Calculated results with some random noise added

approximate DFT-HSE06 gives a calcium-on-hafnium substitution complexed with a vacancy on the oxygen sublattice in monoclinic hafnium oxide (remark: the host may rearrange around Ca_Hf(0)) a binding energy (positive if they attract) (between neutral defects) of 6.76 eV.